| Crystal | Method | Remark | Index of refraction (n) for 633 nm light |
|---|---|---|---|
| a-Zr-Bi-Ti-O (cation ratio Zr:Bi:Ti = 66:19:15) | ML-r2SCAN with HSE06's shift | a learned potential made the glass; this method failed a lab check | 2.279 |
| amorphous Ge/Ti-doped Al2O3 (15 cation % Ge and 2 cation % Ti) | ML-r2SCAN with HSE06's shift | a learned potential made the glass; this method failed a lab check | 1.719 |
| a-Nb-Ge-Hf-O (cation ratio Nb:Ge:Hf = 43:35:22) | ML-r2SCAN with HSE06's shift | a learned potential made the glass; this method failed a lab check | 1.959 |
| amorphous Si47Al40B13 oxide | ML-r2SCAN with HSE06's shift | a learned potential made the glass; this method failed a lab check | 1.526 |
| a-Al-Hf-Ti-O (cation ratio Al:Hf:Ti = 56:37:7) | ML-r2SCAN with HSE06's shift | a learned potential made the glass; this method failed a lab check | 1.906 |
| amorphous Nb39La35Ti26 oxide | ML-r2SCAN with HSE06's shift | a learned potential made the glass; this method failed a lab check | 2.166 |
| amorphous W55Ta28Se11Ti6 oxide | ML-r2SCAN with HSE06's shift | a learned potential made the glass; this method failed a lab check | 1.965 |
| a-Al36.3Hf7.4O29.8N26.4 | ML-r2SCAN with HSE06's shift | a learned potential made the glass; this method failed a lab check | 1.997 |